-- ML-estimated melting point of TmNiAl$_{3}$ is 1239 K